# Properties predicted by machine learning for possibly hypothetical materials

ML-DFT (r2SCAN) run on Ga2Au4Sc3 (C2/m) finished: figure of merit ρλ along the optimal transport axis = 11.2 ×10⁻¹⁶ Ω m²
ML-r²SCAN+rVV10 run on Tl4SSe2 (Cmcm) finished: figure of merit ρλ along the optimal transport axis = 331 ×10⁻¹⁶ Ω m²
ML-DFT (r2SCAN) run on TiV2PdN (P4/mmm) finished: figure of merit ρλ along the optimal transport axis = 19.4 ×10⁻¹⁶ Ω m²
ML-DFT (r2SCAN) run on InZn3Sr (P-3m1) finished: figure of merit ρλ along the optimal transport axis = 12.7 ×10⁻¹⁶ Ω m²